{"compound": "MgSnAs2", "space_group": "P-4m2", "method": "ML-r2SCAN", "remark": "without LO-TO splitting", "highest optical phonon frequency at Γ [cm⁻¹]": 297}
{"compound": "Rb3KLi2Fe2N12", "space_group": "Pn-3m", "method": "ML-r²SCAN, quasi-harmonic to first order", "r2SCAN-calculated average linear thermal expansivity at room temperature [10⁻⁶/K]": 27.5}
{"compound": "orthorhombic Al4CO4 (010) covered by antifluorite Be2C (111)", "method": "ML-r²SCAN+rVV10 with HSE06 band edges", "hole barrier from Be2C into Al4CO4 [eV]": 3.64}
{"compound": "RbCaBBr4Cl2", "space_group": "Pm", "method": "ML-r²SCAN+rVV10", "modulus of rigidity (G) [GPa]": 5.4}
{"compound": "K5GeAs3", "space_group": "Pnma", "system": "germanium-on-potassium antisite, at the chemical potential limit most favorable to the defect", "method": "ML-r²SCAN with HSE06 band edges", "remark": "further charges may be stable", "formation energy with the Fermi level at midgap [eV]": 1.17}
{"compound": "Fe3Co2Si5", "space_group": "P4mm", "method": "ML-r2SCAN", "modulus of rigidity (G) [GPa]": 133}
{"compound": "SrSc5O9", "space_group": "P1", "method": "ML-r²SCAN+rVV10", "hole effective mass [m₀]": 5.6}
{"compound": "Zr2O3(MoO3)", "space_group": "P21", "method": "ML-DD-r²SCANH with spin-orbit coupling", "estimated energy band gap [eV]": 1.76}